Estimates from a network trained on simulations for materials that may not exist (not first-principles results)

At the ML-HSE06 hybrid DFT level, a (001)-oriented surface of AgAl$_3$Sb$_2$Te$_2$ [No. 115] (from the bulk band edges) shows an ionization potential (IP) of 5.04 eV.